Machine-learning estimates for known or invented materials (not calculations)

compound, space group, method, result
AlCsSi3O8, "P-1, No. 2", ML-r2SCAN, mh 10.1 mₑ
AuPtNi3Ga4Mg, "P-4m2, No. 115", ML-r2SCAN, plasma frequency ωp 6.01 eV